Within ML-r2SCAN+rVV10, CH<sub>3</sub>MoH<sub>3</sub>C<sub>4</sub>H<sub>5</sub>O<sub>6</sub> (P1, No. 1) is found to have an electron effective mass of 20.3 m_e.

bismuth germanate (100) with a diplatinum silicide (100) overlayer was studied in ML-r2SCAN+rVV10 (remark: this method failed a lab check), where its work of separation equals 1.23 J/m².